Estimated by a model fitted to DFT

ML-r2SCAN+rVV10 run on Sr3BiN(110) on BaZrO3(110) finished: work of separation = 0.7 J/m²